Properties predicted by machine learning for real and hypothetical materials (not calculations):

AcBe3B24H29 in P6_3/mmc by ML-r2SCAN + SOC → r2SCAN band gap with spin-orbit coupling 4.5 eV
Ba2SnO3 in P63 by ML-DFT (r2SCAN) → lattice vibrational free energy at 1000 K -378 meV/atom
BaAc8Ir4 in C2/m by ML-DFT (r2SCAN) → average interband ε₂ between 800 and 2500 nm 31
Y8IrCr2 in C2/m by ML-DFT (r2SCAN) → E_coh 4.4 eV per atom
Mg4PdIn in I4/mcm by ML-DFT (r2SCAN) → imaginary part of the interband dielectric function at 1 eV 50
V8Cu5Ge3W in Immm by ML-DFT (r2SCAN) → E_coh 4.6 eV per atom
La4Ta6Zn7Cu7 in P6_3mc by ML-DFT (r2SCAN) → R at λ = 550 nm 58 %
Ca3Be3Co2Cu2O10 in R3m by ML-r2SCAN+U → vibrational energy at 0 K 75 meV/atom